Machine-learning estimates, not calculations

Calculations on rhombohedral PtTe(0001)/β-W(111) with estimated r²SCAN+rVV10 yield a work of separation W_sep of 2.97 J/m². With estimated r²SCAN+rVV10, we obtain for Cmc21 Ca3Ti2O7(100) on P-4m2 Ga2AsP(112) [zincblende (110)] a work of separation W_sep of 0.52 J/m². With estimated r²SCAN+rVV10, we obtain for tetragonal AgIn₅Se₈(001)/tetragonal BiOCl(001) a work of separation W_sep of 0.18 J/m². Calculations on orthorhombic Pt₂Ge₃(100)/hexagonal AlN(0001)A with estimated r²SCAN+rVV10 (remark: this method failed a lab check: work of separation) yield a work of separation W_sep of 2.83 J/m². With estimated r²SCAN+rVV10, we obtain for the YSi(111) (CrB structure)–Ga(010) interface (remark: this method has passed no lab check, and failed one on pairs that react) a work of separation W_sep of 1.76 J/m². Calculations on cubic TaIr₃(111)/orthorhombic ZrSi(001) with estimated r²SCAN+rVV10 yield a work of separation W_sep of 4.39 J/m². With estimated r²SCAN+rVV10, we obtain for Pmmn Cu3Sn(001) on Fm-3m ScSb(100) a work of separation W_sep of 1.04 J/m². Calculations on hexagonal V₂AlC(0001)/orthorhombic Ag₃Sn(021) with estimated r²SCAN+rVV10 yield a work of separation W_sep of 3.44 J/m². With estimated r²SCAN+rVV10, we obtain for face-centered cubic Ag(111)/orthorhombic PtGe(011) a work of separation W_sep of 1.74 J/m². With estimated r²SCAN+rVV10, we obtain for Pnma Ni2Si(100) on Pnma PdSi(011) a work of separation W_sep of 3.2 J/m². Calculations on tetragonal Ta₂Ni(101)/tetragonal NiF₂(100) with estimated r²SCAN+rVV10 (remark: this method failed a lab check: work of separation) yield a work of separation W_sep of 1.43 J/m². With estimated r²SCAN+rVV10, we obtain for cubic CdSe(111)A/cubic Mg₂Ge(111) a work of separation W_sep of 1.13 J/m². Calculations on Fm-3m TbAs(100) on Fm-3m Pb(100) with estimated r²SCAN+rVV10 yield a work of separation W_sep of 0.68 J/m². Calculations on tetragonal W₂B(101)/cubic YIr₂(110) with estimated r²SCAN+rVV10 yield a work of separation W_sep of 6.12 J/m². With estimated r²SCAN+rVV10, we obtain for rock-salt InTe(100)/rhombohedral KPrO₂(0001) (remark: this method failed a lab check: work of separation) a work of separation W_sep of 0.41 J/m². Calculations on β-MoTe₂(001)/rhombohedral CuRhO₂(101̄1) with estimated r²SCAN+rVV10 (remark: this method failed a lab check: work of separation) yield a work of separation W_sep of 0.56 J/m². With estimated r²SCAN+rVV10, we obtain for RuAl(110) on MoB(110) (α-MoB structure) (remark: this method has passed no lab check, and failed one on pairs that react) a work of separation W_sep of 4.1 J/m². With estimated r²SCAN+rVV10, we obtain for fcc Cu(100)/rhombohedral LiPb(101̄1) a work of separation W_sep of 1.95 J/m². With estimated r²SCAN+rVV10, we obtain for Pm-3m FeRh(110) on I-42d CuGaTe2(110) (remark: this method failed a lab check: work of separation) a work of separation W_sep of 1.75 J/m². Calculations on orthorhombic Co₂Si(101)/fcc Pd(100) with estimated r²SCAN+rVV10 yield a work of separation W_sep of 4.3 J/m². Calculations on orthorhombic Sr₂Nb₂O₇(010)/tetragonal AgAlS₂(101) with estimated r²SCAN+rVV10 yield a work of separation W_sep of 0.63 J/m². With estimated r²SCAN+rVV10, we obtain for Pa-3 ZnSe2(100) on I4/mcm SrS2(001) a work of separation W_sep of 0.59 J/m². Calculations on fcc Pb(110)/orthorhombic CaNb₂O₄(010) with estimated r²SCAN+rVV10 (remark: this method failed a lab check: work of separation) yield a work of separation W_sep of 1.01 J/m². Calculations on C49 ZrSi₂(010)/cubic antiperovskite K₃AuO(100) with estimated r²SCAN+rVV10 (remark: this method failed a lab check: work of separation) yield a work of separation W_sep of 1.22 J/m².